These calculated values have been blurred a little, so none is exact

Formula, Space group, Case, Functional, Remark, Result
monoclinic HfO2, -, interstitial Li as a nearest neighbour of Zr on the Hf sublattice, approximate HSE06, some electrons of Zr_Hf–Li_i(-1) may be the host's own; some electrons of Li_i(-1) may be the host's own, energy gain upon Zr_Hf(0) + Li_i(-1) → Zr_Hf–Li_i(-1) 0.02 eV
diamond cubic Si, -, complex of Ga on the Si site and a Se atom occupying a Si site, approximate HSE06, -, complex binding energy with E_F at mid-gap 1.17 eV
4H-SiC, P63mc, nearest-neighbor pair of an O atom at an interstitial site and Si at a C site, approximate HSE06, -, binding energy of the neutral pair 0.37 eV
wurtzite GaN, -, one Be atom in place of a host Ga atom with substitutional Mg on the Ga site as its nearest neighbour, approximate HSE06, the host may rearrange around Be_Ga–Mg_Ga(+1), "+1/-1 level, VBM-referenced 0.19 eV"